crystal  symmetry  system  theory  result
As₄Ga₇NaP₂Te₂  P2₁  T = 300 K  ML-r2SCAN+rVV10  lattice thermal conductivity κ_l in the absence of isotopic disorder 6.1 W/m-K
GdMo₈RhO₂₄ (gadolinium molybdenum rhodium oxide)  Pnma  T = 300 K  ML-r2SCAN+U  lattice thermal conductivity κ_l in the absence of isotopic disorder 2.20 W/m-K
Zn₂CuTa₂O₈ (zinc copper tantalum oxide)  P1̄  T = 300 K  ML-r2SCAN+U  lattice thermal conductivity κ_l in the absence of isotopic disorder 6.2 W/m-K
S₁₇Se₁₅  Pm3̄m  T = 300 K  ML-r2SCAN meta-GGA  lattice thermal conductivity κ_l in the absence of isotopic disorder 0.54 W/m-K
O₂₄S₆ScY₃  R3  T = 300 K  ML-r2SCAN+U  lattice thermal conductivity κ_l in the absence of isotopic disorder 0.65 W/m-K
Ba₄Fe₃Se₁₀ (barium iron selenide)  P2₁/c  -  ML-r2SCAN meta-GGA  average lattice thermal conductivity κ_L at 300 K without isotope scattering (Boltzmann transport equation, r2SCAN) 0.56 W/m-K
Li₈N₂Po  I4₁md  temperature: 300  ML-r2SCAN meta-GGA  average lattice thermal conductivity κ_L at 300 K without isotope scattering (Boltzmann transport equation, r2SCAN) 2.77 W/m-K
CsTlZrTe₃ (cesium thallium zirconium telluride)  P2₁/c  -  ML-r2SCAN+rVV10  average lattice thermal conductivity κ_L at 300 K without isotope scattering (Boltzmann transport equation, r2SCAN) 0.37 W/m-K
Sn₂ZrSe₆ (tin zirconium selenide)  C2/c  -  ML-r2SCAN+rVV10  average lattice thermal conductivity κ_L at 300 K without isotope scattering (Boltzmann transport equation, r2SCAN) 0.75 W/m-K
C₁₆H₁₉OP  P2₁  T = 300 K  ML-r2SCAN meta-GGA  lattice thermal conductivity κ_l in the absence of isotopic disorder 1.23 W/m-K
Cs₄Fr₂NiP₆V₂  Cmcm  T = 300 K  ML-r2SCAN+rVV10  lattice thermal conductivity κ_l in the absence of isotopic disorder 0.79 W/m-K
K2Rb2ZnP2  R-3m  at 300 K  ML-r2SCAN+rVV10  lattice thermal conductivity κ_l in the absence of isotopic disorder 1.24 W/m-K
P₂Rb₄Se₉  C2/c  temperature: 300  ML-r2SCAN+rVV10  average lattice thermal conductivity κ_L at 300 K without isotope scattering (Boltzmann transport equation, r2SCAN) 0.310 W/m-K
Ca4PCl5  C2/m  -  ML-r2SCAN+rVV10  average lattice thermal conductivity κ_L at 300 K without isotope scattering (Boltzmann transport equation, r2SCAN) 1.99 W/m-K
cadmium monochloride  P6₃/mmc  temperature: 300  ML-r2SCAN+rVV10  average lattice thermal conductivity κ_L at 300 K without isotope scattering (Boltzmann transport equation, r2SCAN) 1.74 W/m-K
YHoBi₂Te₆ (yttrium holmium bismuth telluride)  P1̄  temperature: 300  ML-r2SCAN meta-GGA  average lattice thermal conductivity κ_L at 300 K without isotope scattering (Boltzmann transport equation, r2SCAN) 1.06 W/m-K